ML-DFT (r2SCAN) predicts that Ge0.82Al0.18OxNy glass (N/(N+O) = 0.2) (remark: a learned potential made the glass) has a formation energy of -1.92 eV per atom.
ML-DFT (r2SCAN) gives La in Ir at 750 K a grain boundary segregation free energy of -2.19 eV.
ML-hybrid DFT (HSE06) predicts that AlAuS3 (Pnma, no. 62) has a high-frequency dielectric constant of 6.60.
ML-r2SCAN+rVV10 with HSE06 band edges predicts that Ca3MgNb2O9 (0001) [P-3m1] with a cubic Al (100) overlayer (remark: this method failed a lab check) has an n-type Schottky barrier height of 0.55 eV.
ML-r2SCAN+U predicts that Cd2EuCu2RuO8 (P4/mmm, no. 123) has a formation energy per atom of -1.41 eV per atom.
ML-r2SCAN+rVV10 with HSE06 band edges gives Au(001) on TiO2-ended SrTiO3(001) (cubic perovskite structure) an n-type Schottky barrier height of 0.68 eV.
ML-DFT (r2SCAN) gives Sc6IrTe2 (P-62m, no. 189) a plasma energy ħω_p of 2.00 eV.
ML-DFT (r2SCAN) predicts that Ca2MgGeS4 (P3m1, no. 156) has an ε(0) of 28.3.
ML-DFT (r2SCAN) predicts that boron monosulfide (R3m, no. 160) (remark: without LO-TO splitting) has a highest-frequency Γ mode without LO–TO splitting of 982 cm^-1.
ML-HSEsol gives YPbWO5N (Pna21, no. 33) an estimated E_gap of 3.80 eV.
ML-r2SCAN+rVV10 with HSE06 band edges gives Bi (0001) on Mg-terminated KMgF3 (001) an n-type Schottky barrier height of 4.97 eV.
ML-DFT (r2SCAN) gives amorphous SiO2/HfO2 with an oxide layer of 75% Nb and 25% W (remark: a learned potential made the glass; this method failed a lab check; the HfO2 is largely crystalline) a ΔVth of -0.226 V.
ML-DFT (r2SCAN) gives Sb3AsO6 (R-3, no. 148) a high-frequency dielectric constant of 4.79.
ML-DFT (r2SCAN) gives the (001) surface of Ca2SnZrO6 (P-1) an ionization potential of 5.33 eV.
ML-RPBE predicts that the (11-20) surface of Zn5Co2 (R-3m) has a RPBE adsorption energy of N of 0.38 eV.
ML-r2SCAN+rVV10 predicts that Hf7Ta2H28C7Cl2O12 (Fdd2) has a hole effective mass of 6.3 mₑ.